Surrogate-model predictions

Calculations on P63/mmc InSe(0001) on Fm-3m ZrO2(110) with ML-predicted r²SCAN+rVV10 yield a work of separation of 0.52 J/m². Calculations on tetragonal CoPt(101)/cubic AcH<sub>2</sub>(111) with ML-predicted r²SCAN+rVV10 yield a work of separation of 2.6 J/m². With ML-predicted r²SCAN+rVV10, we obtain for D019 Ti<sub>3</sub>Al(0001)/hexagonal Na<sub>3</sub>As(10-10) (remark: this method failed a lab check: work of separation) a work of separation of 1.3 J/m². With ML-predicted r²SCAN+rVV10, we obtain for face-centered cubic Au(110)/trigonal GaAsO<sub>4</sub>(01-12) (remark: this method failed a lab check: work of separation) a work of separation of 0.79 J/m².